Approximate values: calculated results with some random noise added.

With approximate DFT-HSE06, the binding energy (positive if they attract) (between neutral defects) for La on Al's site next to Zr on Al's site in α-Al2O3 (R-3c) is 0.47 eV.
If approximate r2SCAN+rVV10 with HSE06 band edges is used for a vertical PtTe2/HfSSe heterostructure of monolayers (remark: unreliable, as it has next to no gap), the resulting electron barrier from the lower sheet into the upper is 0.9 eV.
With the approximate DFT-r2SCAN functional, the segregation energy (from the interior of GaN) for substitutional O on the N site at the Al0.25Ga0.75N/GaN(0001) interface (2.85 x 10^14 cm^-2) works out to about 0.04 eV.
We consider B in the Ag matrix (T = 900 K), for which the approximate DFT-r2SCAN free energy of segregation to grain boundaries is -0.42 eV.
For the binding energy (positive if they attract) (Al_Si(-1) + Hf_Si(0) → Al_Si–Hf_Si(-1)) for an aluminum–hafnium defect pair (Al_{Si}–Hf_{Si}) in alpha-quartz silica (#154), the approximate DFT-r2SCAN value is -0.04 eV.
Method: approximate DFT-HSE06; property: transition level below conduction band (-2/-4); structure: a gallium–yttrium defect pair (Ga_{Hf}–Y_{Hf}) in ordered Hf0.5Zr0.5O2 (#7, ordered mixed crystal) (remark: some electrons of Ga_Hf–Y_Hf(-4) may be the host's own; the host may rearrange around Ga_Hf–Y_Hf(-4)); value: about 0.6 eV.
Entry for a vertical SnSe2/InSe heterostructure of monolayers: approximate r2SCAN+rVV10 with HSE06 band edges electron barrier from the lower sheet into the upper = about -1.2 eV.
Property: work of separation; system: P63/mmc InSe(0001) on R-3m KNdS2(0001); approximate r2SCAN+rVV10 value: about 0.51 J/m².
The table lists the approximate DFT-r2SCAN top of the highest hop in which the guest moves for B migration by the vacancy mechanism in La2O3 (P-3m1, hexagonal, on La's site, paired with a vacancy of La, charge -3) as 1.19 eV.
Note that the approximate DFT-HSE06 binding energy (positive if they attract) (between neutral defects) for a nitrogen–silicon defect pair (N_{P}–Si_{In}) in zinc-blende indium phosphide (#216) is -0.01 eV.
For a system consisting of Sn vacancy in rutile SnO2 (P42/mnm) (remark: the host may rearrange around v_Sn(-1); v_Sn can rearrange into a lower defect), the approximate DFT-r2SCAN metastable transition level above valence band (-1/-2) is about 0.85 eV.
If you need the transition level above valence band (-2/-4) for an oxygen–oxygen defect pair (O_{i}–O_{i}) in corundum (aluminum oxide) (remark: O_i–O_i(-4) may not be converged), approximate DFT-HSE06 gives 4.6 eV.
